Every entry in this file is a machine-learned estimate of what the listed functional would return, not a calculated or measured result. Some random noise has been added.

In the estimated HSE06 description of the 1NN complex of an extra Cu atom between lattice sites with the Ag interstitial in SiGe (F-43m), the pair binding energy (energy of the isolated neutral defects minus that of the neutral pair) is about 0.1 eV.
Our estimated HSE06 estimate of the pairing energy (isolated neutral defects minus neutral pair, positive if bound) for the nearest-neighbour configuration of one O atom in an interstitial position and one Pd atom in place of a host Ge atom in SiGe (F-43m) is about 0.3 eV.
With the estimated r2SCAN functional, the segregation energy per dopant atom for Ru at an interstitial site placed at the Zn-on-Si(001) interface (remark: an idealized interface) works out to -1.8 eV.
For the Lu5Si3 (relaxed from COD 7222809)/Si(001) heterointerface hosting the Sb-on-Si substitution (remark: an idealized interface), we find the estimated r2SCAN segregation energy (minimum dopant energy over interface sites minus its energy within the semiconductor) to be -0.9 eV.
Note that the estimated HSE06 binding energy (cost of moving the two defects far apart, all species neutral) for a pair of adjacent defects in monolayer WS2 comprising N at a site normally held by S and one Br atom in place of a host S atom is 2.5 eV.
The table lists the estimated HSE06 total binding energy (energy released on assembling the neutral cluster from isolated neutral defects) for a cluster of two Bi and one Mg substituted next to a vacancy in silicon as 6.0 eV.
The estimated HSE06 data give the neutral-pair binding energy (positive when the pair is more stable than its separate neutral parts) for one W atom in place of a host Ge atom as a nearest neighbour of Li on the Ge sublattice in germanium as about 1.5 eV.
Using estimated r2SCAN, we find that the work of separation (relaxed, with the impurity staying on whichever surface gives the lower energy) for Sc(0001) deposited over 1.6 atoms of Zr per square nanometre on B-ended aluminium diboride-type ZrB2(0001) (remark: not checked against measurements) is about 6.07 J/m2.
Here the interfacial work of separation for the Rh(111)-on-β-YF3-type YF3(010) interface carrying Cl at a coverage of 2/3 ML (remark: not checked against measurements) is given by estimated r2SCAN as about 0.1 J/m².
The pair dissociation energy (energy needed to split the neutral pair into isolated neutral defects) that estimated HSE06 assigns to silicon with the Ag_Si substitutional defect sitting right next to substitutional Bi on the Si site is 1.5 eV.
Within estimated HSE06, the pair binding energy for the nearest-neighbour pair of an adsorbed Ti atom and Mo at a site normally held by W in monolayer WSe2 (remark: all defects neutral) comes to about 1.8 eV.
Estimated neutral-pair binding energy (positive when the pair is more stable than its separate neutral parts) for a single Zr interstitial immediately neighbouring the Pd-on-Si substitution in SiGe, ordered as zinc blende (the real alloy is random) (estimated HSE06): about 2.19 eV.
We consider a layer of V(110) on a substrate of Hf-ended orthorhombic perovskite-type SrHfO3(101) with an amount of N equivalent to 0.67 ML sandwiched between them (remark: this method failed a lab check: a work of adhesion's change between two substrates), for which the estimated r2SCAN+rVV10 relaxed film-substrate work of separation is 1.3 J/m².
For a substitutional Ge atom at the interface that Si(111) forms with Y (remark: an idealized interface), the interfacial segregation energy expected from estimated r2SCAN is -0.1 eV.
In the case of a defect pair in Ge with one Al atom in an interstitial position next to the Ti_i defect, the defect binding energy (pair and separate parts all uncharged, positive means bound) from estimated HSE06 is 1.6 eV.
